Neural-network predictions (not simulated directly):

[ML-HSE06 hybrid DFT] Ba₂NiGe₂Te₉IrPb₃ [I4/mmm, #139]: estimated band gap = 0.0 eV
[ML-HSE06 hybrid DFT] CaCrF₆ [C2/m, #12]: estimated band gap = 3.1 eV
[ML-HSE06 hybrid DFT] Zn₃Mn₂GeO₈ [P2₁, #4]: estimated band gap = 2.6 eV
[ML-HSE06 hybrid DFT] Fe₉S₈ [Fm3̄m, #225]: estimated band gap = 0.0 eV
[ML-HSE06 hybrid DFT] Cr₅(PO₄)₄ [P1, #1]: estimated band gap = 2.4 eV
[ML-HSE06 hybrid DFT] Mn₇GaSi₈Ni₁₆ [Pma2, #28]: estimated band gap = 0.0 eV
[ML-HSE06 hybrid DFT] K₃SrCu₅Ag₂F₁₉ [P4mm, #99]: estimated band gap = 0.4 eV
[ML-HSE06+D3] high-temperature monoclinic BiPO₄: estimated band gap = 5.3 eV
[ML-HSE06 hybrid DFT] MgWO4 [I41/a]: estimated band gap = 5.2 eV
[ML-HSE06 hybrid DFT] Y₅HfN₆ [C2/m, #12]: estimated band gap = 0.0 eV
[ML-HSE06 hybrid DFT] CsAlCl₃ [R3̄m, #166]: estimated band gap = 4.9 eV
[ML-HSE06 hybrid DFT] BaRu₃O₉ [P2₁/m, #11]: estimated band gap = 0.2 eV
[ML-HSE06 hybrid DFT] EuLa₂Ti₄O₁₂ [Amm2, #38]: estimated band gap = 0.6 eV
[ML-HSE06 hybrid DFT] SrAuF6 [P-1]: estimated band gap = 2.6 eV
[ML-HSE06 hybrid DFT] SrMg₂Zr₁₂O₂₆ [C2/m, #12]: estimated band gap = 1.0 eV
[ML-HSE06 hybrid DFT] PbGe₂O₆ [P2₁2₁2, #18]: estimated band gap = 2.0 eV
[ML-HSE06 hybrid DFT] Y₂NiZnAs₂O₂ [P4̄m2, #115]: estimated band gap = 0.0 eV
[ML-GW (G0W0@r2SCAN)] RaGa₃AlThN₆ [P1, #1]: estimated band gap = 3.5 eV
[ML-HSE06 hybrid DFT] Li₄OSe [P4/mmm, #123]: estimated band gap = 4.3 eV
[ML-HSE06 hybrid DFT] Y2Pb3N4 [P-421m]: estimated band gap = 0.9 eV
[ML-HSE06 hybrid DFT] Ni₅Ga₂Te₂ [P3̄m1, #164]: estimated band gap = 0.0 eV
[ML-HSE06 hybrid DFT] KBaTa7As2O24 [C2/m]: estimated band gap = 4.2 eV
[ML-HSE06 hybrid DFT] HgBe3Te4 [P-4m2]: estimated band gap = 1.9 eV
[ML-HSE06 hybrid DFT] Sr₇H₁₁ClN₂OS [C2, #5]: estimated band gap = 4.1 eV